Machine-learning estimates for materials that may not exist (not first-principles results).

- monolayer TiS3 on RhTe2: ML-r2SCAN+rVV10 with HSE06 band edges (remark: this method failed a lab check) n-type Schottky barrier 0.5 eV
- Bi₆O(110) slab [No. 136]: ML-r²SCAN electron work function 4.0 eV
- ZrSr₂GeO₆ [No. 62], temperature: 300 K: ML-r²SCAN κL (isotopically pure) 4 W m⁻¹ K⁻¹
- F-43m ZnSe(100) on Fm-3m KF(100): ML-r2SCAN+rVV10 with HSE06 band edges valence band discontinuity ΔEv (positive if higher in the film) 4.3 eV